Surrogate-model predictions

Calculations on Fm-3m LiCl(100) covered by Fd-3m Ca$_{2}$Nb$_{2}$O$_{7}$(110) with ML-predicted r²SCAN+rVV10 yield a work of separation of 0.5 J/m^2.
With ML-predicted r²SCAN+rVV10, we obtain for Fm-3m Ir(111) on R-3m CaCN2(01-12) (remark: this method failed a lab check: work of separation) a work of separation of 1.1 J/m^2.
With ML-predicted r²SCAN+rVV10, we obtain for Pnma SrCaSi(001) covered by P-6m2 LiPd(10-10) (remark: this method failed a lab check: work of separation) a work of separation of 2.2 J/m^2.
Calculations on Fm-3m RbF(100) covered by I4/m Ga$_{2}$Te$_{5}$(101) with ML-predicted r²SCAN+rVV10 yield a work of separation of 0.2 J/m^2.